FrMgF<sub>3</sub>(0 0 1) (Cmcm) by ML-r2SCAN+U => estimated E<sub>gap</sub> at the surface 6.2 eV
KSbTe8Tm4 (103) surface (Fddd) by ML-DFT-r2SCAN (remark: 4f levels left out) => estimated E<sub>gap</sub> at the surface 1.1 eV
FeZrF6 (P-1), (101) surface by ML-r2SCAN+U => estimated E<sub>gap</sub> at the surface 2.6 eV
Fe<sub>2</sub>O<sub>3</sub>(0 0 1) (C2/m) by ML-DFT-r2SCAN => estimated E<sub>gap</sub> at the surface 1.6 eV
KCu2I3 (Cmcm), (110) surface by ML-r2SCAN+rVV10 => estimated E<sub>gap</sub> at the surface 2.5 eV
NiNb2O6 (Pbcn), (110) surface by ML-r2SCAN+U => estimated E<sub>gap</sub> at the surface 2.9 eV
Sb<sub>2</sub>O<sub>3</sub>(2 0 1) (P2<sub>1</sub>/m) by ML-r2SCAN+rVV10 => estimated E<sub>gap</sub> at the surface 2.6 eV
C4H9FNO3P (P212121), (001) surface by ML-r2SCAN+rVV10 => estimated E<sub>gap</sub> at the surface 5.7 eV
Sb<sub>2</sub>CNH<sub>3</sub>F<sub>14</sub>(1 0 0) (P2<sub>1</sub>/m) by ML-DFT-r2SCAN => estimated E<sub>gap</sub> at the surface 5.7 eV
Fe<sub>5</sub>P<sub>3</sub>O<sub>14</sub>(1 0 3) (I-4) by ML-r2SCAN+U => estimated E<sub>gap</sub> at the surface 0.9 eV
Rb2SiBr6 (Fm-3m), (311) surface by ML-r2SCAN+rVV10 => estimated E<sub>gap</sub> at the surface 1.9 eV
FrCeAgS<sub>3</sub>(0 2 1) (Cmcm) by ML-r2SCAN+rVV10 => estimated E<sub>gap</sub> at the surface 0.7 eV
Ca<sub>2</sub>MgSb<sub>2</sub>(1 1 0) (Cmc2<sub>1</sub>) by ML-r2SCAN+rVV10 => estimated E<sub>gap</sub> at the surface 1.0 eV
BaSr<sub>4</sub>Mg<sub>4</sub>As<sub>8</sub>(1 2 1) (I-4) by ML-DFT-r2SCAN => estimated E<sub>gap</sub> at the surface 0.3 eV
Zr<sub>3</sub>SnO<sub>8</sub>(0 1 0) (Immm) by ML-DFT-r2SCAN => estimated E<sub>gap</sub> at the surface 3.3 eV
NaErW<sub>2</sub>O<sub>8</sub>(1 1 0) (C2/c) by ML-DFT-r2SCAN (remark: 4f levels left out) => estimated E<sub>gap</sub> at the surface 3.8 eV
ZrRuPo(1 1 0) (F-43m) by ML-DFT-r2SCAN => estimated E<sub>gap</sub> at the surface 0.3 eV
Sn<sub>2</sub>GeS<sub>4</sub>(0 1 1) (Pnma) by ML-r2SCAN+rVV10 => estimated E<sub>gap</sub> at the surface 1.3 eV
Al2Te2O5(TeO3)2 (P21/m), (101) surface by ML-DFT-r2SCAN => estimated E<sub>gap</sub> at the surface 3.1 eV
La3TaO7 (Cmcm), (101) surface by ML-DFT-r2SCAN => estimated E<sub>gap</sub> at the surface 3.8 eV
ZnGaTeAs(0 0 1) (P-42m) by ML-DFT-r2SCAN => estimated E<sub>gap</sub> at the surface 1.0 eV
C<sub>12</sub>H<sub>10</sub>Eu<sub>2</sub>Si<sub>16</sub>(1 -1 0) (P-1) by ML-r2SCAN+rVV10 => estimated E<sub>gap</sub> at the surface 0.2 eV
NiFeO(VO<sub>4</sub>) (Pnma), (1 2 1) facet by ML-r2SCAN+U => estimated E<sub>gap</sub> at the surface 1.7 eV
Rb<sub>3</sub>TcH<sub>8</sub>(1 0 1) (I-42m) by ML-DFT-r2SCAN => estimated E<sub>gap</sub> at the surface 2.2 eV